Compound & Space group & System & Theory & Remark & Result \\
\hline
Ga$_{2}$O$_{3}$/Ge stack & - & - & ML-r²SCAN with hybrid band edges & a learned potential made the glass; this method failed a lab check & electron tunneling barrier 0.29 eV \\
V3Te & Pm-3n & - & ML-DFT (r2SCAN) & - & direction-averaged coefficient of linear thermal expansion (CLTE) at 300 K 8.6 10⁻⁶/K \\
a-Sb$_{22}$As$_{28}$W$_{14}$Te$_{36}$ & - & - & ML-r²SCAN+rVV10 & a learned potential made the glass & dens. 6.28 g/cm^3 \\
SnWO$_{4}$(110) [Pnna]/Ca$_{2}$SnO$_{4}$(010) [Pbam] interface & - & - & ML-r²SCAN+rVV10 & this method failed a lab check & work of separation per unit area 1.34 J m-2 \\
TaWSeS & Pmm2 & - & ML-DFT (r2SCAN) & - & predicted energy band gap 0.00 eV \\
amorphous Y49S39Ta12 oxynitride with 37% N & - & - & ML-DFT (r2SCAN) & a learned potential made the glass & ΔE$_{form}$ -2.40 eV/atom \\
TiSb on InGaAs2(001) & - & - & ML-DFT (r2SCAN) & - & interface energy E$_{int}$ 0.37 J m-2 \\
monolayer BiOI on TaS2 & - & - & ML-r²SCAN+rVV10 & - & work of separation without relaxation 0.25 J m-2 \\
Sr3MnNi3Sn2 & C2/m & - & ML-r²SCAN, from the Fermi surface & - & mean plasma energy ħω_p 2.34 eV \\
Sc5In4 & I4/mmm & - & ML-DFT (r2SCAN) & - & bulk modulus 69 GPa \\
Ba2PbO4 & Pcca & - & ML-DFT (PBEsol) & - & bulk modulus 86 GPa \\
ZnP$_{2}$ & P2$_{1}$/c, #14 & Cu-for-Zn substitution & an ML model of the study of a defect (r²SCAN, against HSE06's band edges) & further charges may be stable & ΔH$_{f}$ of the defect at E$_{F}$ = E$_{VBM}$ + E$_{g}$/2 in its most favorable growth limit 0.25 eV \\
PrNiGe & P4/nmm & - & ML-DFT (r2SCAN) & - & bulk resistivity at room temperature 77 micro-ohm cm \\
bilayer Si$_{2}$TeS & - & - & ML-r²SCAN+rVV10 & this method failed a lab check & separation energy per unit area 0.316 J m-2 \\
ordered Hf$_{0.25}$Zr$_{0.75}$O$_{2}$ & P-42m, #111 & (112)-oriented surface & ML-RPBE & - & E$_{ads}$(H) from RPBE 0.99 eV \\
AlCl3 & #167 & (10-11) surface & ML-r²SCAN+D4 & - & γ$_{surf}$ 0.22 J m-2 \\
amorphous 65.9HfO$_{2}$-9.9B$_{2}$O$_{3}$-18.7SiO$_{2}$-5.5ZrO$_{2}$ (mol%) & - & - & ML-r²SCAN+rVV10 & a learned potential made the glass & per-atom formation energy -3.38 eV/atom \\
Zn$_{2}$Au$_{2}$Ba & P4/nmm, #129 & - & ML-DFT (r2SCAN) & - & formation energy per atom -0.54 eV/atom \\
Cu$_{4}$Mg$_{3}$Hf$_{2}$O$_{9}$ & Cm, #8 & - & ML-r²SCANh & - & high-frequency dielectric constant 4.30 \\
α-Ga$_{2}$O$_{3}$(11-20)/YRh$_{5}$ interface & - & - & ML-DFT (r2SCAN) & - & interface energy E$_{int}$ -0.60 J m-2 \\
Co$_{2}$RhCa$_{3}$ & P4/mmm, #123 & - & ML-DFT (r2SCAN) & - & modulus of rigidity (G) 26.4 GPa \\
GaCuTa & Cmcm, #63 & (001)-oriented surface & ML-RPBE & - & E$_{ads}$(N) from RPBE -1.14 eV \\
W$_{2}$Na$_{5}$KO$_{9}$ & C2/m, #12 & - & ML-hybrid DFT (HSE06) & - & predicted energy band gap 5.83 eV \\
AuV$_{3}$N & Cmmm, #65 & (131)-oriented surface & ML-DFT (r2SCAN) & - & E$_{vac}$ − E$_{F}$ 4.07 eV \\